At the ML-hybrid DFT (HSE06) level, Cu4TeIr3O16 [#65] shows an estimated Eg of 0.0 eV. At the ML-DFT (r2SCAN) level, NiRuGaGe [#47] shows an ωp of 5.4 eV. According to ML-hybrid DFT (HSE06), the point defect Li(Ca) in CaZn3O4 [#8] (remark: further charges may be stable) has an ε(-1/0) − Ev of 1.0 eV. At the ML-r²SCAN+rVV10 with HSE06 band edges level, Tl(0001)/CaWO4(001) shows a Schottky barrier Φn of 0.8 eV. According to ML-DFT (r2SCAN), Sr3W2O7 [Cmc21] has an ωp of 2.1 eV. According to ML-r²SCAN with HSE06 band edges, O vacancy in ZrSi2O6 [C2/c] (remark: further charges may be stable) has an ε(-1/0) − Ev of 6.0 eV. According to ML-r²SCAN+rVV10, Cu3Au(111)/ML GeSe has an ideal work of separation (unrelaxed) of 1.1 J/m^2. According to ML-DFT (r2SCAN), AsGaS2 [#24] (temperature: 300) has an average lattice thermal conductivity κL at 300 K without isotope scattering (Boltzmann transport equation, r2SCAN) of 4 W/m·K.